Estimated by a model fitted to DFT

hafnium orthosilicate (HfSiO4) (I4_1/amd, #141), nearest-neighbor Co_i–Si_Hf pair by ML-predicted HSE → binding energy (Si_Hf^-2 + Co_i^-1 -> (Si_Hf–Co_i)^-3, isolated defects minus complex) 1.32 eV